ML estimates for materials that may not exist:

ML-r²SCAN run on Zr5Tl2MoSe4S8 (I4/mmm, #139) finished: formation energy per atom = -1.43 eV per atom
ML-r²SCAN+rVV10 run on Tl(0001) on Ti2N(101) (anti-rutile structure) (remark: this method failed a lab check) finished: reversible work per unit area to separate the interface into two free surfaces = 1.83 J/m^2
ML-r²SCAN+rVV10 run on AgCa2O2(NO3) (Pnma, #62) finished: hole effective mass mp* = 2.27 m_0
ML-r²SCAN run on (2 1 1)-oriented MnZr3O8 surface (P4/nbm, #125) finished: specific surface energy = 1.31 J/m^2